Machine-learning estimates, not calculations

| Crystal | Symmetry | Case | Method | Remark | Result |
|---|---|---|---|---|---|
| Ir | Fm-3m | He interstitial, fcc | ML-r2SCAN | - | activation energy for migration 0.48 eV |
| 4H-SiC | P63mc | complex of substitutional F on the C site and the K_i defect at nearest-neighbour separation | ML-predicted HSE06 | shallow levels aren't counted | transition level above valence band (+1/0) 2.34 eV |
| zinc-blende SiGe | F-43m | Au on Ge's site next to Ga on Si's site, an ordered alloy | ML-estimated HSE06 | shallow levels aren't counted | position of the +1/0 level above the VBM 0.01 eV |
| zinc-blende ZnSe | F-43m | Cd on Zn's site next to interstitial H | ML-HSE06 | shallow levels aren't counted | thermodynamic +1/-1 level above the valence band 1.76 eV |
| β-Ga2O3 | C2/m | Mo replacing a Ga atom next to substitutional Sn on the Ga sublattice | ML-HSE06 | - | binding energy of the pair in charge state +1 -0.03 eV |
| low quartz (SiO2) | - | nearest-neighbour configuration of the Mg-on-Si substitution and a single Ca atom replacing Si | ML-estimated HSE06 | shallow levels aren't counted | transition level below conduction band (-1/-2) 3.92 eV |
| Al2O3 | - | P_i carrying total charge +1, θ-phase | ML-estimated HSE06 | - | migration barrier 0.66 eV |
| Y2O3 | Ia-3 | B_int in charge state +1, bixbyite | ML-predicted r2SCAN | - | rate-limiting migration barrier 1.44 eV |
| β-Si3N4 | - | complex of a single Cr interstitial and C at a site normally held by N at nearest-neighbour separation | ML-estimated HSE06 | shallow levels aren't counted | thermodynamic +2/+1 level above the valence band 1.16 eV |
| cubic GaAs | - | Na_Ga-S_As pair | ML-predicted HSE06 | shallow levels aren't counted | thermodynamic charge transition level (0/-1) from the valence band 0.07 eV |
| wurtzite GaN | - | Lu_Ga-Ga_i complex | ML-HSE06 | shallow levels aren't counted | CBM-referenced depth of ε(+3/+1) 0.89 eV |
| antiferrodistortive SrTiO3 | - | single La atom replacing Ti next to P on the O sublattice | ML-HSE06 | - | binding energy in the neutral charge state 1.88 eV |
| ZrN | Fm-3m | Pt on Zr moving with a neighbouring V_Zr, rock-salt | ML-r2SCAN | - | energy barrier for diffusion (excluding formation) 3.74 eV |
| bixbyite In2O3 | - | 1NN complex of the Ge_In substitutional defect with one Sc atom in place of a host In atom | ML-HSE06 | - | fixed-charge binding energy for Ge_In(+1) + Sc_In(0) → Ge_In–Sc_In(+1) 0.03 eV |
| zinc-blende ZnTe | - | nearest-neighbor pair of a Sc_Zn substitution and Ge replacing a Zn atom | estimated HSE06 | - | binding energy at E_F = the valence band's top -0.47 eV |
| bulk 2H-WS2 | - | Cl on S's site next to Si on W's site | surrogate HSE06 | - | binding energy of the complex formed via Cl_S(+1) + Si_W(-2) → Cl_S–Si_W(-1) 1.58 eV |